Output of a DFT surrogate (not simulated directly)

Formula, Theory, Remark, Work of separation per unit area [J/m²]
half-Heusler LiAlSi(110)/antifluorite K2S(111) interface, ML-r2SCAN+rVV10, this method failed a lab check, 0.36
tetragonal CuAlS2(101)/orthorhombic Ca2Ga2O5(010) interface, ML-r2SCAN+rVV10, this method failed a lab check, 1.58
WC-type MoP(10-10)/Td-WTe2(001) interface, ML-r2SCAN+rVV10, this method failed a lab check, 0.43
rock-salt CdO(100)/cubic SrTe(100) interface, ML-r2SCAN+rVV10, this method failed a lab check, 0.68
hexagonal Mg(0001)/cubic MgAl2O4(100) interface, ML-r2SCAN+rVV10, this method failed a lab check, 1.56
"rock-salt LiF(100)/kesterite Cu2ZnSnS4(100) interface, coincidence cell 2", ML-r2SCAN+rVV10, this method failed a lab check, 0.14
cubic FeCo(110)/tetragonal LuVO4(100) interface, ML-r2SCAN+rVV10, this method failed a lab check, 1.26
defect chalcopyrite ZnIn2Se4(100)/cubic BaSnO3(110) interface, ML-r2SCAN+rVV10, this method failed a lab check, 0.79